P41212 SiO2(100) on Pnma SrZnO2(101) by ML-r²SCAN+rVV10 with HSE06 band edges -> band offset VBM(SiO$_2$) − VBM(SrZnO$_2$) -1.86 eV